Estimates from a network trained on simulations for known or invented materials

With ML-DFT-r2SCAN, we obtain for rhombohedral Y2Ni15Al2 (space group R-3m) a bulk elastic modulus of 170 GPa.
Calculations on the (20-1) surface of RbAc5S8 (space group C2/m) with ML-DFT-r2SCAN yield an IP of 4.70 eV.
Calculations on SiGe with an a-Al0.5Sr0.5O0.76N0.33 overlayer with ML-r2SCAN with hybrid band edges (remark: a learned potential made the glass; this method failed a lab check) yield a conduction band offset (Al0.5Sr0.5O0.76N0.33 relative to SiGe) of 1.29 eV.
With ML-r2SCAN+rVV10 with HSE06 band edges, we obtain for a vacant Ag site (Va_Ag) in tetragonal KAgO (space group I4/mmm) (remark: further charges may be stable) a (0/-) CTL above the VBM of 1.20 eV.
Calculations on amorphous Si18Te82 with ML-r2SCAN+D3 (remark: a learned potential made the glass) yield a formation energy E_f of 0.07 eV atom⁻¹.
Calculations on amorphous 78SiO2–22Al2O3 (mol%) with ML-r2SCAN+rVV10 (remark: a learned potential made the glass) yield a mass per unit volume of 2.42 g/cm3.
With ML-r2SCAN+rVV10, we obtain for a hexagonal sodium peroxide (10-10)/cubic chromium nitride (100) stack (remark: this method failed a lab check) a work of interfacial separation of 1.70 J/m^2.
With ML-DFT-HSE06, we obtain for monoclinic Rb2BaZn2S4 (space group C2/m) a predicted VBM–CBM gap of 3.10 eV.
Calculations on Ni replacing Mg (Ni_Mg) in tetragonal Mg4CdS5 (space group I-4m2) with ML-DFT-HSE06 (remark: further charges may be stable) yield a (+/0) CTL above the VBM of 0.38 eV.
Calculations on aluminum(001) on a nickel disilicide (110) substrate with ML-r2SCAN+rVV10 (remark: this method failed a lab check) yield a work of separation (WoS) of 2.09 J/m^2.
Calculations on 4H-SiC with an a-Be0.5Si0.5O0.91N0.39 overlayer with ML-r2SCAN with hybrid band edges (remark: a learned potential made the glass; this method failed a lab check) yield a conduction band offset (Be0.5Si0.5O0.91N0.39 relative to 4H-SiC) of 2.25 eV.
With ML-DFT-r2SCAN, we obtain for RuIr2B3 (space group P-62m) a predicted VBM–CBM gap of 0.00 eV.
With ML-DFT-r2SCAN, we obtain for a single iridium impurity atom in hexagonal germanium (Ge) (space group P6_3/mmc) a dissolution energy from the elemental solute of 0.49 eV.
Calculations on the (1 1 -1) surface of monoclinic (NO2)(AsF6) (space group C2/m) with ML-r2SCAN+rVV10 yield an IP of 9.94 eV.
Calculations on the Cu host with Ga solute at T = 650 K with ML-DFT-r2SCAN yield a free energy change per solute atom on segregation from the bulk to grain boundaries of -0.23 eV.
Calculations on the (01-12) surface of trigonal Sn4ZnAl5 (space group P-3m1) with ML-DFT-r2SCAN yield an E_vac − E_F of 4.24 eV.
With ML-DFT-r2SCAN, we obtain for a neutral vacant Ga site (Va_Ga) in cubic NbGa (space group Pm-3m) (Ga-rich) a formation enthalpy of 1.07 eV.
Calculations on orthorhombic strontium chromite (SrCrO3) (space group Pnma) with ML-r2SCAN+U and PBEsol+U yield a static dielectric constant κ of 40.4.
With ML-r2SCAN+U, we obtain for La2IrO6 (space group P-3) an electron effective mass of 4.0 mₑ.
With ML-r2SCAN on a learned potential's paths, we obtain for Sr interstitial migration in tetragonal Sr3InAl2 (space group P4/mmm) (path: the easiest) an activation barrier for hopping of 0.11 eV.
Calculations on the In0.4375Ga0.5625As0.25P0.75/In0.4375Al0.5625As0.625P0.375 heterojunction, strained to InP (001) with ML-HSE06 + spin-orbit coupling (remark: this method failed a lab check) yield a valence-band offset (In0.4375Ga0.5625As0.25P0.75 minus In0.4375Al0.5625As0.625P0.375) of 0.22 eV.
Calculations on tetragonal Ba2Pt3CuGe4 (space group P-4m2) with ML-DFT-r2SCAN yield an ω_p of 4.26 eV.
Calculations on tetragonal Ba3In2O6(001) on trigonal tin disulfide (0001) with ML-r2SCAN+rVV10 with HSE06 band edges yield a valence-band offset (Ba3In2O6 minus SnS2) of 1.34 eV.
Calculations on monoclinic CsRbCuTeO5 (space group P2_1/m) with ML-DFT-r2SCAN yield a predicted VBM–CBM gap of 1.31 eV.